Within ML-r²SCAN and r²SCAN+rVV10, Al3CrO6 (space group P21/m) is found to have a refractive index anisotropy (Δn) of 0.082. CrO3 (space group P-1) was studied in ML-r²SCAN, of the electrons alone, at long wavelengths, where its refractive index anisotropy (Δn) equals 0.416. Within ML-r²SCAN, of the electrons alone, at long wavelengths, SrHf(BiO3)2 (space group R-3) is found to have a refractive index anisotropy (Δn) of 0.162. Na2BaCr2O8 (space group R-3m) was studied in ML-DFT-HSE06, where its refractive index anisotropy (Δn) equals 0.019.